Formula  Space group  Method  Reflectivity at the bottom of the spectral dip [%]
TiRh2Sn2  #59  ML-r2SCAN meta-GGA  47.1
MnSi  #198  ML-r2SCAN meta-GGA  42.5
LaPt3Os2  P6/mmm  ML-r2SCAN meta-GGA  55.8
Nb3SiPd2  #123  ML-r2SCAN meta-GGA  49.4
SrCo2Rh  #59  ML-r2SCAN meta-GGA  49.2
Li5Y3Zn12In2Sn4  #166  ML-r2SCAN meta-GGA  60.4
Sc2CuAs2  #194  ML-r2SCAN meta-GGA  40.2
BaY4Zn5  P4/mmm  ML-r2SCAN meta-GGA  48.4
Cu2CoPdN  #123  ML-r2SCAN meta-GGA  45.4
Ru2IrNi3  #123  ML-r2SCAN meta-GGA  70.7
AuPt2  #227  ML-r2SCAN meta-GGA  60.3
BaCu2Ga2  #139  ML-r2SCAN meta-GGA  46.9
YMgSi  I41md  ML-r2SCAN meta-GGA  42.4
Co2Zn3Al8  Cmmm  ML-r2SCAN meta-GGA  48.8
TmNiSi2  Cmcm  ML-r2SCAN meta-GGA  44.4
Zr4CoCd  F-43m  ML-r2SCAN meta-GGA  53.3
Ti4Pd5Sn  #123  ML-r2SCAN meta-GGA  42.3
Ta2Al3Ge3  #115  ML-r2SCAN meta-GGA  49.5
Y3TiO2  #71  ML-r2SCAN meta-GGA  39.7
Y2ScZnN  P4/mmm  ML-r2SCAN meta-GGA  43.4
BaCuSi  #198  ML-r2SCAN meta-GGA  41.0
Ca2SnGe2  #65  ML-r2SCAN meta-GGA  42.4
MnSi2Ni2AgRh  #123  ML-r2SCAN meta-GGA  45.0
Ca3Mg2Ge2  #12  ML-r2SCAN meta-GGA  44.4